## Sr$_{3}$Pd$_{3}$Cu (C2/m)
ML-r²SCAN results
ω$_{p}$: 2.83 eV

## ZrGeF6 (P2/c)
ML-r²SCAN and r²SCAN+rVV10 results
total (electronic + ionic) dielectric constant: 14.9